ML estimates (not first-principles results)

ML-HSE06 hybrid DFT gives antisite silicon on the phosphorus sublattice in MgSiP2 in No. 122 (remark: further charges may be stable) an E(0/−) - E_VBM of 1.20 eV.